Machine-learning estimates:

Compound	Functional	Remark	Electron barrier [eV]
Pb(110)/1L SnS	ML-r2SCAN+rVV10 with HSE06 band edges	this method failed a lab check	0.8
NiSi2(110)/1L ZrS2	ML-r2SCAN+rVV10 with HSE06 band edges	this method failed a lab check	0.3